ML-PBEsol gives Li₆Mn₂Nb₁₆N₇O₃₃ [P1] a bulk elastic modulus of 144 GPa.
ML-r2SCAN+rVV10 gives Rb₂Ag₂ZrS₄ [C2/m] a bulk elastic modulus of 44.0 GPa.
ML-r2SCAN+rVV10 gives BaSr₂As₄ [P1̄] a bulk elastic modulus of 40.4 GPa.
ML-r²SCAN predicts that Ti₄RuIr₃ [Fmmm] has a bulk elastic modulus of 238 GPa.
ML-r2SCAN+rVV10 predicts that Li₂W₂O₇ [Cmc2₁] has a bulk elastic modulus of 85 GPa.
ML-r²SCAN predicts that Y₄Hf₃Zn₈Cd [P6₃mc] has a bulk elastic modulus of 86 GPa.
ML-r²SCAN gives ordered Ga₀.₁₂₅Al₀.₈₇₅Sb [P3m1] a bulk elastic modulus of 55 GPa.
ML-r²SCAN gives Mn₂Pd₅Si [Cmmm] a bulk elastic modulus of 165 GPa.
ML-r2SCAN+rVV10 predicts that AcNiC₂ [P4₁] has a bulk elastic modulus of 131 GPa.
ML-r²SCAN predicts that Sc6CoIn2 [P-62m] has a bulk elastic modulus of 71 GPa.
ML-PBEsol predicts that Gd2Dy6FeNi9 [Pm] has a bulk elastic modulus of 92 GPa.
ML-r²SCAN predicts that CuGe₃Se₄ [Pmn2₁] has a bulk elastic modulus of 40.6 GPa.
ML-r²SCAN predicts that Tb3Ta2Nb5Co6B8 [P21/m] has a bulk elastic modulus of 192 GPa.
ML-r²SCAN predicts that La3Mn2In9Ni2Pd2 [C2/m] has a bulk elastic modulus of 80 GPa.
ML-r2SCAN+rVV10 predicts that B₅AsN₄ [P2₁/c] has a bulk elastic modulus of 122 GPa.
ML-r²SCAN predicts that LaYCu₂Ga₂ [R3̄m] has a bulk elastic modulus of 77 GPa.
ML-r2SCAN+U predicts that KNaNi₂O₄ [P2₁/c] has a bulk elastic modulus of 93 GPa.
ML-r2SCAN+rVV10 gives Pb7PrGdTh7Cl48 [P1] a bulk elastic modulus of 19.3 GPa.
ML-r²SCAN predicts that Y₂Cu₄AlGa₃ [P3̄m1] has a bulk elastic modulus of 102 GPa.
ML-r²SCAN predicts that VMo4Cr [P4/mmm] has a bulk elastic modulus of 246 GPa.
ML-r²SCAN gives UV2O6 [P-1] a bulk elastic modulus of 178 GPa.
ML-r2SCAN+U gives Sr₂CoTeO₆ [R3̄] a bulk elastic modulus of 137 GPa.
ML-r²SCAN predicts that Mg6BiO8 [Cmme] has a bulk elastic modulus of 137 GPa.
ML-r²SCAN gives La₅Ga₃SiTe₇ [P4̄m2] a bulk elastic modulus of 53 GPa.